CoMn2O10As2 (space group P21/c), neutral vacant cobalt site, Co-rich
functional: ML-r2SCAN+U
defect formation energy: 5.4 eV

Al16Pt8CdNa3 (space group Pm), neutral vacant aluminum site, Al-rich
functional: ML-r2SCAN
defect formation energy: 1.7 eV

A-type Ce2O3, neutral vacant cerium site, Ce-rich
functional: ML-r2SCAN+U
defect formation energy: 5.4 eV

ZnCoLa (space group P63/mmc), neutral vacant cobalt site, Co-rich
functional: ML-r2SCAN
defect formation energy: 0.2 eV

MoHfGe (space group Pmm2), neutral vacant hafnium site, Hf-rich
functional: ML-r2SCAN
defect formation energy: 3.3 eV

H2GeTe (space group I-42d), neutral vacant germanium site, Ge-rich
functional: ML-r2SCAN+rVV10
defect formation energy: 0.6 eV

Zn5Fe5GaGeS16 (space group P1), neutral S vacancy, S-rich
functional: ML-r2SCAN
defect formation energy: 2.1 eV

NiCu2O3 (space group I4/mmm), neutral vacant oxygen site, O-rich
functional: ML-r2SCAN+U
defect formation energy: 2.4 eV

V3Ni2 (space group P4/mmm), neutral Ni vacancy, Ni-rich
functional: ML-r2SCAN
defect formation energy: 2.0 eV

MoNb2O7 (space group P21/c), neutral vacant molybdenum site, Mo-rich
functional: ML-r2SCAN
defect formation energy: 4.4 eV

In3LaS6 (space group R3m), neutral vacant indium site, In-rich
functional: ML-r2SCAN+rVV10
defect formation energy: 4.1 eV

MnRu2 (space group C2/m), neutral Mn vacancy, Mn-rich
functional: ML-r2SCAN
defect formation energy: 2.4 eV

Zn4Zr3LaSrSbO15 (space group Cm), neutral vacant oxygen site, O-rich
functional: ML-r2SCAN+U
defect formation energy: 3.5 eV

Au3Rh4W (space group P4/mmm), neutral vacant gold site, Au-rich
functional: ML-r2SCAN
defect formation energy: 0.9 eV

AgSbO2 (space group C2/c), neutral Sb vacancy, Sb-rich
functional: ML-r2SCAN+rVV10
defect formation energy: 4.5 eV

AlZn2Rh (space group P63/mmc), neutral vacant zinc site, Zn-rich
functional: ML-r2SCAN
defect formation energy: 0.9 eV

UAgNaS3 (space group P21/m), neutral vacant sulfur site, S-rich
functional: ML-r2SCAN+rVV10
defect formation energy: 2.5 eV

Sn2Ir3Ac (space group P6/mmm), neutral vacant iridium site, Ir-rich
functional: ML-r2SCAN
defect formation energy: 0.7 eV

Ni2CuHfNa2O6 (space group C2/c), neutral vacant oxygen site, O-rich
functional: ML-r2SCAN
defect formation energy: 3.8 eV

AlFe6Ge (space group Fm-3m), neutral vacant germanium site, Ge-rich
functional: ML-r2SCAN
defect formation energy: 2.6 eV

Nb3AsSe3 (space group P63/m), neutral Se vacancy, Se-rich
functional: ML-r2SCAN+rVV10
defect formation energy: 3.6 eV

Ag2Ni3O6 (space group C2/m), neutral O vacancy, O-rich
functional: ML-r2SCAN+U
defect formation energy: 1.6 eV

CoFe3Pa2 (space group Pmna), neutral vacant protactinium site, Pa-rich
functional: ML-r2SCAN
defect formation energy: 2.7 eV

AgSbTeS (space group C2/m), neutral vacant antimony site, Sb-rich
functional: ML-r2SCAN
defect formation energy: 1.4 eV